Formula; Theory; Remark; Electron barrier height [eV]
ML SnSe2/Bi(01-12) interface; ML-r2SCAN+rVV10 with HSE06 band edges; this method failed a lab check; 0.12
ML phosphorene/Sb(0001) interface; ML-r2SCAN+rVV10 with HSE06 band edges; this method failed a lab check; 0.54
ML WS2/PtTe2 interface; ML-r2SCAN+rVV10 with HSE06 band edges; this method failed a lab check; 0.61
ML α-In2Se3 (tetrahedral In down)/Os(0001) interface; ML-r2SCAN+rVV10 with HSE06 band edges; this method failed a lab check; 0.13
monolayer h-BN on IrO2(110); ML-r2SCAN+rVV10 with HSE06 band edges; this method failed a lab check; 3.95
monolayer ZrSe2 on Bi(01-12); ML-r2SCAN+rVV10 with HSE06 band edges; this method failed a lab check; 0.24
ML GaS/graphite interface; ML-r2SCAN+rVV10 with HSE06 band edges; this method failed a lab check; 0.99
monolayer WSSe (S side down) on HfSiS; ML-r2SCAN+rVV10 with HSE06 band edges; this method failed a lab check; 0.79
monolayer arsenene on Au(111); ML-r2SCAN+rVV10 with HSE06 band edges; this method failed a lab check; 0.71
ML PtSe2/Os(0001) interface; ML-r2SCAN+rVV10 with HSE06 band edges; this method failed a lab check; 1.14
ML arsenene/Ir(110) interface; ML-r2SCAN+rVV10 with HSE06 band edges; this method failed a lab check; 0.93
ML MoSSe (S side down)/Al(100) interface; ML-r2SCAN+rVV10 with HSE06 band edges; this method failed a lab check; 0.39
ML SnS/Cu(100) interface; ML-r2SCAN+rVV10 with HSE06 band edges; this method failed a lab check; 0.76
ML PtSe2/ZrC(100) interface; ML-r2SCAN+rVV10 with HSE06 band edges; this method failed a lab check; 0.49
ML MoTe2/NbN(100) interface; ML-r2SCAN+rVV10 with HSE06 band edges; this method failed a lab check; 0.32
monolayer PtS2 on TaC(100); ML-r2SCAN+rVV10 with HSE06 band edges; this method failed a lab check; 0.75